Sr3P14 [P21/c], O on P's site by ML-HSE06 (remark: further charges may be stable) => acceptor ionization energy (0/-1) 1.7 eV
zinc-boron-nitrogen glass (13 at.% Zn, 64 at.% B and 23 at.% N) by ML-r2SCAN (remark: a learned potential made the glass) => energy of formation ΔEf -0.3 eV atom⁻¹
amorphous La0.5Si0.5O1.5N0.17 on 4H-SiC by ML-r2SCAN with hybrid band edges (remark: a learned potential made the glass; this method failed a lab check) => ΔEc (insulator relative to the semiconductor) 1.6 eV
Y2Ni2B2SbAs3 [C2/c], (710) surface by ML-r2SCAN => electron work function 4.3 eV
Ce2PtAl8 [P4/mmm] by ML-r2SCAN => ΔHf -0.6 eV atom⁻¹
BaBiO2Cl [Cmcm] by ML-r2SCAN => high-frequency dielectric constant ε∞ (r2SCAN) 3.8
ZnMgS (6.25% Zn)/InP heterostructure on a (001) GaP substrate by ML-HSE06 + spin-orbit coupling (remark: this method failed a lab check) => valence band offset (first layer relative to the second layer) -2.2 eV
CuZnMoO5 [C2/m] by ML-r2SCAN+U => effective hole mass 7 m0
Sr4Ho2Ti2Ni2S13 [Pmc21] by ML-HSE06 (remark: 4f levels left out) => estimated band gap 1.3 eV
NaTlI2Br4F4 [C2/c] by ML-r2SCAN => conduction-band effective mass 0.9 m0
glassy tungsten-boron (68 at.% W and 32 at.% B) by ML-r2SCAN (remark: a learned potential made the glass) => energy of formation ΔEf 0.1 eV atom⁻¹
CsPbPSe4 [P21/m] by ML-r2SCAN+rVV10 => estimated band gap 1.7 eV
Zr3Fe4Ga4 [Pmn21] by ML-r2SCAN => ΔHf -0.3 eV atom⁻¹
Ca in an hcp Co matrix (T = 600 K) by ML-r2SCAN => ΔG_seg (bulk → GB) -1.4 eV
LuAuBe [P-6m2] by ML-r2SCAN => Drude plasma energy ħΩ_p 5.8 eV
Sr(111) bonded to YF3(111) by ML-r2SCAN+rVV10 (remark: this method failed a lab check) => interfacial work of separation 0.8 J/m2
SrHf2(CN2)5 [Pmmm], (110) surface by ML-r2SCAN => surface energy σ 0.4 J/m2
Br2CF [Fd-3m], bromine-site vacancy, in the growth limit that most favours this defect by ML-r2SCAN with HSE06 band edges (remark: further charges may be stable) => formation energy with the Fermi level at midgap 1.8 eV
hafnium ditelluride [P6/mmm], (0001) surface by an ML model of the study of adsorption in HSE06 (starting from r2SCAN's structures) => HSE06 adsorption energy of H 0.9 eV
InAsP (93.75% P)/InAlAs (56.25% In) heterostructure on a (001) GaSb substrate by ML-HSE06 + spin-orbit coupling (remark: this method failed a lab check) => conduction band offset (second layer relative to the first layer) 0.1 eV
GeS2 [I-42d], As on S's site, in the growth that favours it most by ML-r2SCAN with HSE06 band edges (remark: further charges may be stable) => formation energy with the Fermi level at midgap 1.2 eV
La12Mo11O36 [P1] by ML-HSE06 => high-frequency relative permittivity 5.8
Te22.8Sr15.8O61.4 glass by ML-r2SCAN+rVV10 (remark: a learned potential made the glass) => energy of formation ΔEf -1.9 eV atom⁻¹
Sr8CaS14O4 [Cmme] by ML-HSE06 => estimated band gap 2.5 eV
HfO2–Al3Cd interface, interfacial oxygen 2 nm⁻² by ML-r2SCAN (remark: a learned potential made the glass) => unrelaxed W_sep 2.6 J/m2
C15H12N4 [P-1] by ML-r2SCAN+rVV10 => effective hole mass 7 m0
Ti3Al5PO16 [P212121] by ML-r2SCAN => ΔHf -3.2 eV atom⁻¹
SrIn2GeO6 [Fdd2] by ML-r2SCAN => high-frequency relative permittivity 3.7
Ti20Cu4Rh3N11 [C2/m] by ML-r2SCAN => estimated band gap 0.0 eV
BaSm2O4 [Pnma], oxygen-site vacancy, in the growth limit that most favours this defect by ML-r2SCAN with HSE06 band edges (remark: further charges may be stable) => formation energy with the Fermi level at midgap -1.3 eV
Fr2KGdF6 [P-1] by ML-r2SCAN => high-frequency relative permittivity 2.3
tetragonal double perovskite Sr2GaSbO6, carbon-on-oxygen substitution by ML-HSE06 (remark: further charges may be stable) => charge-state transition level (+1/0) referenced to the VBM 2.7 eV